A neutral Se vacancy in Tl2SiSe3 in P-1 was studied in ML-r²SCAN, where its vacancy-induced change in total magnetic moment equals 0.00 μ_B. Within ML-r²SCAN, a neutral vacant Cu site in LaCuTe₂ in P3m1 is found to have a vacancy-induced change in total magnetic moment of 0.01 μ_B. A neutral Bi vacancy in Y5CuHgBi in Fmmm was studied in ML-r²SCAN, where its vacancy-induced change in total magnetic moment equals 0.00 μ_B. Within ML-r²SCAN, a neutral S vacancy in LuS2 in P21/c is found to have a vacancy-induced change in total magnetic moment of -0.01 μ_B. A neutral N vacancy in HfTiSiN4 in P4122 was studied in ML-r²SCAN, where its vacancy-induced change in total magnetic moment equals 0.00 μ_B. A neutral vacant In site in LaThIn₆ in P4/mmm was studied in ML-r²SCAN, where its vacancy-induced change in total magnetic moment equals 0.00 μ_B. Within ML-r²SCAN, a neutral vacant O site in BiPdIr₂O₆ in Cmmm is found to have a vacancy-induced change in total magnetic moment of 0.01 μ_B. Within ML-r²SCAN, a neutral vacant Co site in PCoPt₂ in P4/mmm is found to have a vacancy-induced change in total magnetic moment of 0.91 μ_B. A neutral vacant O site in Pd₁₅V₉O₃₂ in C2/m was studied in ML-r²SCAN, where its vacancy-induced change in total magnetic moment equals 0.01 μ_B. Within ML-r²SCAN, a neutral O vacancy in Ba2CuRuO6 in P4/mmm is found to have a vacancy-induced change in total magnetic moment of 0.78 μ_B. A neutral vacant S site in KInGe₄Se₆S₄ in C2 was studied in ML-r2SCAN+rVV10, where its vacancy-induced change in total magnetic moment equals 0.00 μ_B. A neutral vacant O site in NiCa₃O₆ in R3̄ was studied in ML-r²SCAN, where its vacancy-induced change in total magnetic moment equals 0.22 μ_B.